| Compound | Space group | Method | Result |
|---|---|---|---|
| trigonal HgRh2O4 | P-3c1 | ML-r2SCAN with spin–orbit coupling | coefficient α of the SOC-induced valence-band spin splitting 0.0000 eV Å |
| orthorhombic Sc5OV4 | Immm | ML-r2SCAN meta-GGA | vt 3.37 km/s |
| Zr3MnTe12Pd3Se4 | P63 | ML-r2SCAN meta-GGA | atomisation energy per atom 3.71 eV per atom |
| orthorhombic Ba2GaTeSe5 | Cmc2_1 | ML-r2SCAN+rVV10 | elastic modulus 44.5 GPa |